* Ge0.5Ta0.5O1.93N0.21/4H-SiC interface: ML-r2SCAN with hybrid band edges (remark: a learned potential made the glass; this method failed a lab check) conduction-band offset ΔEc (Ge0.5Ta0.5O1.93N0.21 relative to 4H-SiC) 0.47 eV
* B0.8In0.2O1.5/4H-SiC interface: ML-r2SCAN with hybrid band edges (remark: a learned potential made the glass; this method failed a lab check) conduction-band offset ΔEc (B0.8In0.2O1.5 relative to 4H-SiC) 0.73 eV
* Pr0.8Hf0.2O1.6/InP interface: ML-r2SCAN with hybrid band edges (remark: a learned potential made the glass; this method failed a lab check; 4f levels left out) conduction-band offset ΔEc (Pr0.8Hf0.2O1.6 relative to InP) 2.46 eV
* La0.6Si0.4O1.7/Ge interface: ML-r2SCAN with hybrid band edges (remark: a learned potential made the glass; this method failed a lab check) conduction-band offset ΔEc (La0.6Si0.4O1.7 relative to Ge) 3.38 eV
* amorphous Al2Si2O7 on SiGe3: ML-r2SCAN with hybrid band edges (remark: a learned potential made the glass; this method failed a lab check) conduction-band offset ΔEc (Al2Si2O7 relative to SiGe3) 3.38 eV
* Tm0.6Ga0.4O1.5/GaAs interface: ML-r2SCAN with hybrid band edges (remark: a learned potential made the glass; this method failed a lab check; 4f levels left out) conduction-band offset ΔEc (Tm0.6Ga0.4O1.5 relative to GaAs) 1.26 eV
* B0.7Al0.3O1.5/InSb interface: ML-r2SCAN with hybrid band edges (remark: a learned potential made the glass; this method failed a lab check) conduction-band offset ΔEc (B0.7Al0.3O1.5 relative to InSb) 4.90 eV
* Sc0.6Si0.4O1.03N0.44/GaP interface: ML-r2SCAN with hybrid band edges (remark: a learned potential made the glass; this method failed a lab check) conduction-band offset ΔEc (Sc0.6Si0.4O1.03N0.44 relative to GaP) 1.62 eV
* Zr0.6Be0.4O0.97N0.42/4H-SiC interface: ML-r2SCAN with hybrid band edges (remark: a learned potential made the glass; this method failed a lab check) conduction-band offset ΔEc (Zr0.6Be0.4O0.97N0.42 relative to 4H-SiC) -0.07 eV
* Ga0.6Sn0.4O1.7/1L-MoS2 interface: ML-r2SCAN with hybrid band edges (remark: a learned potential made the glass; this method failed a lab check) conduction-band offset ΔEc (Ga0.6Sn0.4O1.7 relative to MoS2) -0.83 eV
* Pr0.5Ho0.5O0.91N0.39/1L-MoS2 interface: ML-r2SCAN with hybrid band edges (remark: a learned potential made the glass; this method failed a lab check; 4f levels left out) conduction-band offset ΔEc (Pr0.5Ho0.5O0.91N0.39 relative to MoS2) 2.41 eV
* Ti0.8Sm0.2O1.9/GaN interface: ML-r2SCAN with hybrid band edges (remark: a learned potential made the glass; this method failed a lab check; 4f levels left out) conduction-band offset ΔEc (Ti0.8Sm0.2O1.9 relative to GaN) 0.76 eV
* Hf0.6Sc0.4O1.8/GaN interface: ML-r2SCAN with hybrid band edges (remark: a learned potential made the glass; this method failed a lab check) conduction-band offset ΔEc (Hf0.6Sc0.4O1.8 relative to GaN) 1.82 eV
* Be0.6Al0.4O1.54Ti0.17/1L-MoS2 interface: ML-r2SCAN with hybrid band edges (remark: a learned potential made the glass; this method failed a lab check) conduction-band offset ΔEc (Be0.6Al0.4O1.54Ti0.17 relative to MoS2) 2.03 eV
* Al0.7Sc0.3O1.5/GaN interface: ML-r2SCAN with hybrid band edges (remark: a learned potential made the glass; this method failed a lab check) conduction-band offset ΔEc (Al0.7Sc0.3O1.5 relative to GaN) 2.37 eV
* La0.7Al0.3O1.5/3C-SiC interface: ML-r2SCAN with hybrid band edges (remark: a learned potential made the glass; this method failed a lab check) conduction-band offset ΔEc (La0.7Al0.3O1.5 relative to 3C-SiC) 3.05 eV
* Nd0.8Ti0.2O1.6/1L-WS2 interface: ML-r2SCAN with hybrid band edges (remark: a learned potential made the glass; this method failed a lab check; 4f levels left out) conduction-band offset ΔEc (Nd0.8Ti0.2O1.6 relative to WS2) 3.09 eV
* amorphous La0.6Al0.4O1.09N0.27 on Si: ML-r2SCAN with hybrid band edges (remark: a learned potential made the glass; this method failed a lab check) conduction-band offset ΔEc (La0.6Al0.4O1.09N0.27 relative to Si) 1.45 eV
* La2Ca2O5/4H-SiC interface: ML-r2SCAN with hybrid band edges (remark: a learned potential made the glass; this method failed a lab check) conduction-band offset ΔEc (La2Ca2O5 relative to 4H-SiC) -0.32 eV
* Mg2Nd2O5/Ge interface: ML-r2SCAN with hybrid band edges, after melting in r2SCAN (remark: this method failed a lab check; 4f levels left out) conduction-band offset ΔEc (Mg2Nd2O5 relative to Ge) 2.58 eV
* amorphous Sn0.7Ti0.3O2 on SiGe: ML-r2SCAN with hybrid band edges (remark: a learned potential made the glass; this method failed a lab check) conduction-band offset ΔEc (Sn0.7Ti0.3O2 relative to SiGe) -0.33 eV
* Ti0.8Tl0.2O1.63N0.18/1L-WS2 interface: ML-r2SCAN with hybrid band edges (remark: a learned potential made the glass; this method failed a lab check) conduction-band offset ΔEc (Ti0.8Tl0.2O1.63N0.18 relative to WS2) 0.38 eV
* Be0.8Ti0.2O1.03N0.11/1L-WS2 interface: ML-r2SCAN with hybrid band edges (remark: a learned potential made the glass; this method failed a lab check) conduction-band offset ΔEc (Be0.8Ti0.2O1.03N0.11 relative to WS2) 1.60 eV
* AlYO3/Ge7Sn interface: ML-r2SCAN with hybrid band edges (remark: a learned potential made the glass; this method failed a lab check) conduction-band offset ΔEc (AlYO3 relative to Ge7Sn) 3.22 eV